Estimates, from a fitted model

Table. ML-estimated average volume per atom [Å³].
NaMnB4O6F3 10.73
AgYbB 17.06
V₂DyNa₃O₈ 14.01
SrCs₂P₄O₁₂ 17.00
KYMo₂O₈ 14.64
CuRbS₂ 25.9
TaO₀.₉₆S₀.₀₄ 11.54
AuF 17.42
LaAsS2O 21.1
Co2Ir7 13.54
Na2HIO 22.7
Ce₀.₉Cu₀.₁Sc₀.₈₈Sb (No. 139) 27.4
ZnNa₄P₂ (No. 166) 25.5
Cu₂ZrNaO₄ 11.89
Y₀.₂Yb₀.₈PO₄ 11.86
Tl₂S₃ 25.8
Sr₀.₉Y₀.₁Si 26.9
Er2CuTi4O12 11.37
Te₂GeO₇ 13.86
Zn3(AsS4)2 22.1
MoRe₃O₉F₉ 14.97
H₅C₆SBr₃ 15.38
WPb₃ZrF₁₄ 14.70
AlK₃N₂ 19.30
Cs₀.₉₇Li₀.₀₃H₅C₆O₆Cl₂ 13.12
Ga₁₀Pt₃Pr₁₆ 26.1
Cs2TiAg2O4 20.5
Zn₅Gd₄As₆ 21.1
Ta₂Ba₃As₄ 27.8
RbGdMo2O8 16.10
Sn₂H₃CPSe₃Cl₂ 21.1
CaClO₃SmSr 17.63